- LaCuTeS in P2<sub>1</sub>/c, #14, C<sub>Te</sub> defect: ML-DFT-HSE06 (remark: further charges may be stable) (−1/0) defect level above the top of the valence band 0.31 eV